We used a machine-learned model to estimate what the named method would give for every value below; these are not calculations or measurements. Some random noise has been added.

According to ML-predicted HSE, the association energy (positive means attraction) for neutral defects for a N–Mn defect pair (N_i–Mn_Si) in zincblende Si0.5Ge0.5 (F-43m, #216, an ordered alloy) equals about 2.0 eV.
When Mo(110) in contact with C-terminated W2C(110) across an interface containing Al impurities at 7.5e14 cm⁻² (remark: not checked against measurements) is treated with ML-predicted r²SCAN, the relaxed work of adhesion is 3.5 J m⁻².
ML-predicted r²SCAN predicts the segregation energy (best interface site versus semiconductor bulk, negative values favour pile-up) for the B_Si substitutional defect at the junction of NbIr (relaxed from COD 2310164) and Si(110) (remark: an idealized interface) to be about -0.6 eV.
With ML-predicted HSE, the pair binding energy (neutral charge states, negative if unbound) for a single Ti atom replacing Mo next to Zr substituting for Mo in MoS2 monolayer is 0.8 eV.
Method: ML-predicted HSE; property: attachment energy (one extra neutral interstitial joining a neutral cluster, positive if bound); structure: interstitial S trapped by a vacancy decorated with four Mg on adjacent substitutional sites in Si; value: 4.83 eV.
